Machine-learning estimates, not calculations

Formula, Symmetry, System, Functional, Remark, Result
rhombohedral LaAlO3, R-3c, Y_La substitutional defect and Ag occupying one Al site side by side, ML-HSE06, shallow levels aren't counted, E(-1/-2) − E_VBM 1.5 eV
tetragonal SrTiO3, -, nearest-neighbor pair of Y on the Sr site and I on the O site, estimated HSE06, shallow levels aren't counted, transition level for +5/+4 relative to the VBM 0.33 eV
HfZrO4, Pc, "Ca_Hf substitutional defect and C at a site normally held by Hf on neighbouring sites, an ordered alloy", ML-predicted HSE06, shallow levels aren't counted, transition level above valence band (-2/-4) 4.68 eV
HfO2, Pca21, Mo_Hf substitutional defect directly beside C occupying one O site, estimated HSE06, shallow levels aren't counted, -2/-3 thermodynamic level (from VBM) 5.13 eV
InGaZnO4, P2/m, "Ta on Zn's site next to interstitial O, an ordered alloy", ML-HSE06, shallow levels aren't counted, transition level above valence band (+1/0) 2.95 eV
θ-Al2O3, -, Cl on O's site next to In on Al's site, ML-HSE06, shallow levels aren't counted, position of the +1/-1 level above the VBM 5.95 eV
BN, F-43m, P at a N site beside Be replacing a B atom, ML-estimated HSE06, shallow levels aren't counted, ε(+2/+1) above the valence band maximum 0.21 eV
zinc-blende InP, -, first-neighbour pair formed by the Co interstitial and substitutional Mg on the In site, ML-predicted HSE06, shallow levels aren't counted, +1/0 charge-state transition energy above the VBM 0.62 eV
"zircon, ZrSiO4", -, complex of a Sr atom occupying a Si site and a H interstitial, ML-predicted HSE06, shallow levels aren't counted, transition level for +2/+1 relative to the VBM 0.67 eV
Si2N2O, Cmc21, F on N's site next to Te on O's site, estimated HSE06, shallow levels aren't counted, location of ε(0/-2) above the valence band edge 5.16 eV
4H-SiC, -, O occupying one C site directly beside interstitial K, ML-predicted HSE06, shallow levels aren't counted, +1/-1 ionization level above the VBM 3.13 eV
wurtzite AlN, -, B on the Al sublattice next to a single Na interstitial, surrogate HSE06, shallow levels aren't counted, energy of the +1/-1 transition above the valence band top 5.2 eV